Surrogate-model predictions

cubic LiF(100) with a trigonal Sc2C(0001) overlayer; surrogate r2SCAN+rVV10 (remark: this method failed a lab check: work of separation); separation work: 0.59 J/m^2
P-3m1 Co2AlSi2(11-20) on P213 CoSi(100); surrogate r2SCAN+rVV10; separation work: 3.2 J/m^2
orthorhombic ZnAs(100) with a cubic TmTl(100) overlayer; surrogate r2SCAN+rVV10 (remark: this method failed a lab check: work of separation); separation work: 2.34 J/m^2
orthorhombic ZrO2(100) with a cubic KI(100) overlayer; surrogate r2SCAN+rVV10; separation work: 0.46 J/m^2
CaZrO3(001) with a NiAl(110) overlayer; surrogate r2SCAN+rVV10 (remark: this method failed a lab check: a work of adhesion's change between two substrates); ideal work of separation (W_sep): 1.35 J/m^2
cubic Co(110) with a cubic ZrN(100) overlayer; surrogate r2SCAN+rVV10; separation work: 2.64 J/m^2
tetragonal MgF2(110) with a cubic ZnSe2(100) overlayer; surrogate r2SCAN+rVV10; separation work: 0.39 J/m^2
hexagonal HfB2(11-20) with an orthorhombic Ga(111) overlayer; surrogate r2SCAN+rVV10; separation work: 3.01 J/m^2
P-6m2 MoC(10-10) on Pm-3m HfIr3(100); surrogate r2SCAN+rVV10; separation work: 6.81 J/m^2
P-3m1 BaMg2Bi2(0001) on F-43m NbFeSb(110); surrogate r2SCAN+rVV10; separation work: 1.46 J/m^2
tetragonal ZrO2(100) with a tetragonal K2PdCl4(201) overlayer; surrogate r2SCAN+rVV10; separation work: 0.55 J/m^2
B-terminated MgB2(10−14) with an Al(001) overlayer; surrogate r2SCAN+rVV10 (remark: this method has passed no lab check, and failed one on pairs that react); ideal work of separation (W_sep): 1.77 J/m^2
hexagonal Ni3N(10-11) with an orthorhombic NiB(110) overlayer; surrogate r2SCAN+rVV10; separation work: 4.3 J/m^2
Ni(111) on PtSi(210) (MnP structure); surrogate r2SCAN+rVV10 (remark: this method has passed no lab check, and failed one on pairs that react); ideal work of separation (W_sep): 3.04 J/m^2
cubic AuZn(111) with a hexagonal FeSn(10-10) overlayer; surrogate r2SCAN+rVV10; separation work: 2.03 J/m^2
tetragonal SeO2(100) with a hexagonal TaGe2(0001) overlayer; surrogate r2SCAN+rVV10 (remark: this method failed a lab check: work of separation); separation work: 1.37 J/m^2
cubic LaMg(110) with an orthorhombic SrNbO3(100) overlayer; surrogate r2SCAN+rVV10; separation work: 2.34 J/m^2
monoclinic ZnV2O6(201) with a cubic Rh(100) overlayer; surrogate r2SCAN+rVV10 (remark: this method failed a lab check: work of separation); separation work: 1.75 J/m^2
orthorhombic Cr3C2(100) with a cubic Rh(110) overlayer; surrogate r2SCAN+rVV10; separation work: 5.32 J/m^2
Pnma Sr3GeO(100) on Pnma YAlO3(100); surrogate r2SCAN+rVV10; separation work: 1.16 J/m^2
orthorhombic GdScO3(100) with a cubic YIr2(100) overlayer; surrogate r2SCAN+rVV10 (remark: this method failed a lab check: work of separation); separation work: 2.04 J/m^2
hexagonal ZrB2(10-11) with an orthorhombic Cu2SnTe3(010) overlayer; surrogate r2SCAN+rVV10; separation work: 1.76 J/m^2
cubic PbS(110) with a cubic CsAu(110) overlayer; surrogate r2SCAN+rVV10; separation work: 0.74 J/m^2
Fm-3m HgPo(100) on P63/mmc Sm(0001); surrogate r2SCAN+rVV10; separation work: 2.29 J/m^2
cubic Cs2GeF6(111) with a tetragonal AgGaTe2(103) overlayer; surrogate r2SCAN+rVV10; separation work: 0.14 J/m^2
orthorhombic CaTiO3(010) with a tetragonal HfSiS(001) overlayer; surrogate r2SCAN+rVV10 (remark: this method failed a lab check: work of separation); separation work: 0.46 J/m^2
cubic ZrRu(100) with an orthorhombic NbB(010) overlayer; surrogate r2SCAN+rVV10; separation work: 6.84 J/m^2
orthorhombic Si2N2O(010) with a cubic CoSi2(111) overlayer; surrogate r2SCAN+rVV10 (remark: this method failed a lab check: work of separation); separation work: 2.04 J/m^2
cubic SrF2(110) with a cubic HoRh(111) overlayer; surrogate r2SCAN+rVV10 (remark: this method failed a lab check: work of separation); separation work: 1 J/m^2
orthorhombic WP2(021) with a tetragonal Ta5Ge3(110) overlayer; surrogate r2SCAN+rVV10; separation work: 3.75 J/m^2
tetragonal CuAlTe2(110) with an orthorhombic Ca2Ge(011) overlayer; surrogate r2SCAN+rVV10; separation work: 1.16 J/m^2
rhombohedral LiCoO2(10-14) with a tetragonal PdHg(110) overlayer; surrogate r2SCAN+rVV10 (remark: this method failed a lab check: work of separation); separation work: 0.93 J/m^2